Machine-learning estimates, not calculations

Within ML-HSE06, Te on Si's site next to interstitial Fe in diamond cubic Si (space group Fd-3m) is found to have a binding energy (positive if they attract) (Fermi level at the conduction band's bottom) of 0.43 eV.

Within estimated HSE06, a carbon–indium defect pair (C_La–In_La) in rhombohedral LaAlO3 is found to have a binding energy (positive if they attract) (between neutral defects) of 0.38 eV.

Within ML-HSE06, Nb on Zr's site next to Sn on Zr's site in monoclinic ZrO2 (space group P21/c) is found to have a binding energy (positive if they attract) (Nb_Zr(0) + Sn_Zr(0) → Nb_Zr–Sn_Zr(0)) of 0.04 eV.

Within estimated HSE06, a phosphorus–titanium defect pair (P_Zn–Ti_Zn) in wurtzite ZnO (space group P63mc) is found to have a binding energy (positive if they attract) (P_Zn(+1) + Ti_Zn(+1) → P_Zn–Ti_Zn(+2)) of -0.21 eV.